Estimated by a model fitted to DFT

I4/m Zr5Te4(100) on P21/c Pt5Se4(001) | ML-predicted r²SCAN+rVV10 | interface separation energy 0.9 J/m2
Cmcm Ca3VN3(100) on Pca21 ZrO2(100) | ML-predicted r²SCAN+rVV10 | interface separation energy 1.4 J/m2
baddeleyite-structured ZrO2(−111) with a RuAl(110) overlayer | ML-predicted r²SCAN+rVV10 (remark: this method failed a lab check: a work of adhesion's change between two substrates) | work of interfacial separation per unit area 1.5 J/m2
hexagonal NbSe2(0001)/rhombohedral Ba2PCl(0001) interface | ML-predicted r²SCAN+rVV10 (remark: this method failed a lab check: work of separation) | interface separation energy 0.3 J/m2
NbO(110) with a Mo(110) overlayer | ML-predicted r²SCAN+rVV10 (remark: this method has passed no lab check, and failed one on pairs that react) | work of interfacial separation per unit area 3.6 J/m2
P-6m2 WC(10-11) on P63/mmc WB2(0001) | ML-predicted r²SCAN+rVV10 | interface separation energy 5.7 J/m2
β-YSF(0001)/trigonal La2O3(0001) interface | ML-predicted r²SCAN+rVV10 | interface separation energy 1.3 J/m2
I4/mmm Mn2Au(110) on Pmc21 AlInN2(100) [wurtzite (11-20)] | ML-predicted r²SCAN+rVV10 (remark: this method failed a lab check: work of separation) | interface separation energy 2.1 J/m2
cubic Mg2Sn(111)/rhombohedral Bi2Te2Se(0001) interface | ML-predicted r²SCAN+rVV10 | interface separation energy 0.4 J/m2
hexagonal Sc5Ge3(10-10)/orthorhombic OsP2(001) interface | ML-predicted r²SCAN+rVV10 (remark: this method failed a lab check: work of separation) | interface separation energy 3.6 J/m2
B-terminated VB2(0001) with a Cu3Au(111) overlayer | ML-predicted r²SCAN+rVV10 (remark: this method has passed no lab check, and failed one on pairs that react) | work of interfacial separation per unit area 3.2 J/m2
Pm-3m Ni3Ge(110) on Pnma Sr2Ge(100) | ML-predicted r²SCAN+rVV10 (remark: this method failed a lab check: work of separation) | interface separation energy 2.2 J/m2